Approximate values: calculated results with some random noise added.

Density functional theory with approximate HSE06 puts the transition level above valence band (+1/0) for a N vacancy (V_{N}) in AlN at 4.01 eV.
For the binding energy (positive if they attract) (between neutral defects) of a defect pair of a Zn vacancy and O-site N (V_{Zn}–N_{O}) in OZn (remark: N_O–v_Zn can rearrange into a lower defect), approximate HSE06 yields about 2.63 eV.
The table lists the approximate r²SCAN migration barrier (in all three dimensions) for Cuᵢ diffusion in bixbyite O₃Sc₂ (+2 charge state, unpaired electrons: 1) as about 1.1 eV.
Modelling a defect pair of an O vacancy and O-site N (V_{O}–N_{O}) in ferroelectric orthorhombic HfO₂ (remark: a level of N_O–v_O may be missing) with approximate HSE06, one finds that the transition level above valence band (0/-1) is 4.5 eV.
In approximate r²SCAN, the activation energy of diffusion associated with Cu migration by the vacancy mechanism in Nb (Im-3m, bcc, on Nb's site, paired with a vacancy of Nb) is about 3.78 eV.
The table lists the approximate HSE06 migration barrier (in all three dimensions) for Sbᵢ diffusion in rhombohedral AlLaO₃ (+3 charge state) as about 1.87 eV.
For Sb in place of P at the interface of In0.5Al0.5P on In0.5Ga0.5P(001) (1.55×10¹⁴ per cm²), the segregation energy (from the interior of In0.5Ga0.5P) expected from approximate HSE06 is -0.03 eV.
Evaluating the shift of the band offsets (Si0.75Ge0.25 less Si) for lead substituted for germanium or silicon at the interface of Si₀.₇₅Ge₀.₂₅ grown on Si(110) (1.19·10¹⁴ at./cm²) (remark: the alloy is an ordered stand-in) with approximate r²SCAN gives 0.01 eV.
At the approximate r²SCAN level, the partition energy (inside Al0.25Ga0.75As less inside GaAs) for Al₀.₂₅Ga₀.₇₅As on GaAs(001) with Cu incorporated interstitially at the interface (1.56·10¹⁴ at./cm²) is -0.08 eV.
Next is a defect pair of Zr-site Ga and O-site C (Ga_{Zr}–C_{O}) in baddeleyite (O₂Zr), where approximate r²SCAN puts the lowest energy found relative to the nearest pair (charge -3, 4.27 Å apart) at 0.4 eV.
